Read every value below as a machine-learned estimate of what the stated method would give, not as a calculation or measurement. Some random noise has been added.

As for a Co–Hf defect pair (Co_Be–Hf_Be) in bromellite (BeO), the E_b for neutral pair from neutral constituents (energy released on pairing) with ML-hybrid DFT (HSE06) comes out at about 1.3 eV.
[ML-hybrid DFT (HSE06)] The binding energy (neutral pair from neutral constituents, > 0 is attractive) for Pt(Ga)–C(Ga) in zincblende GaP (No. 216) is 0.3 eV.
With the ML-hybrid DFT (HSE06) functional, the binding energy Eb (isolated defects minus complex) for neutral defects for Sn on Zn's site next to interstitial N in zinc-blende ZnSe (F-43m) works out to 2.82 eV.
For a system consisting of a sodium–platinum defect pair (Na_Zn–Pt_i) in ZnO, the ML-hybrid DFT (HSE06) binding energy (positive if they attract) (between neutral defects) is about 2.10 eV.
Estimated binding energy (positive if they attract) (between neutral defects) for the (Zn_In–Zrᵢ) defect complex in bixbyite indium oxide (Ia3̄) (ML-hybrid DFT (HSE06)): 3.85 eV.
Result for Te on P's site next to interstitial Mn in zinc-blende GaP (F-43m), ML-hybrid DFT (HSE06) level, association energy (energy released on pairing) for neutral defects: about 0.66 eV.
